Predictions of a model fitted to DFT for materials that may not exist (not calculations):

Al0.625Ga0.375As0.6875P0.3125/Ge on GaAs(001) by ML-HSE06 with spin–orbit coupling (remark: this method failed a lab check) -> electron barrier from the first layer into the second -0.06 eV
monoclinic Fe10Mn4O21 (C2/c, no. 15) by ML-HSE06 -> estimated band gap 2.20 eV
tetragonal As2Dy2O5Sr3Zn2 (P4_2/mnm, no. 136) by ML-r2SCAN+rVV10 -> formation energy -2.60 eV/atom
a-SiO2/a-HfO2 (oxide layer: 75% Sr + 25% Li) by ML-r²SCAN (remark: a learned potential made the glass; this method failed a lab check; the HfO2 is largely crystalline) -> threshold shift -1.135 V
orthorhombic MnN4Ta3 (Cmcm, no. 63), neutral Mn vacancy (VMn), Mn-rich by ML-r²SCAN -> formation energy 0.63 eV
monoclinic Al7S12Tl3 (P2_1, no. 4) by ML-r²SCAN -> mean electron effective mass 1.51 m_e
H3BO3 (P32), B vacancy, in the growth that favours it most by ML-r2SCAN with HSE06 band edges (remark: further charges may be stable) -> formation energy with Fermi level in mid gap 1.88 eV
cubic Li2MnNb (Fm-3m, no. 225) by ML-r²SCAN -> plasma frequency 3.48 eV
MgSe/InxAl1−xAs (x = 0.4375) interface grown on GaSb(001) by ML-HSE06 with spin–orbit coupling (remark: this method failed a lab check) -> electron barrier from the first layer into the second -0.53 eV
NiB3W15 (Cm) by ML-r²SCAN -> plasma frequency 3.55 eV
hexagonal Ga3Sb3Y10 (P-62m, no. 189), neutral Y vacancy (VY), Y-rich by ML-r²SCAN -> formation energy 1.70 eV
film of Pm-3m ScAl3(111) on Fm-3m Ca(111) by ML-r2SCAN+rVV10 (remark: this method failed a lab check) -> work of separation 1.74 J/m²
half-Heusler RhSbZr, B-for-Sb substitution (BSb) by ML-HSE06 (remark: further charges may be stable) -> transition level above valence band (0/-1) 0.36 eV
orthorhombic CaGa2O4 (Ama2, no. 40) by ML-r²SCAN -> mean electron effective mass 0.39 m_e
monoclinic GaHf6N3 (P2_1/m, no. 11) by ML-r²SCAN -> formation energy -1.26 eV/atom
I4_1md NbP(001)/Cmc2_1 Si2N2O(010) Schottky contact by ML-r2SCAN+rVV10 with HSE06 band edges (remark: this method failed a lab check) -> electron barrier 3.76 eV